ML estimates for real and hypothetical materials

NbTlPd3Ru in R-3m
functional: ML-r²SCAN
reflectance at 450 nm: 60.3 %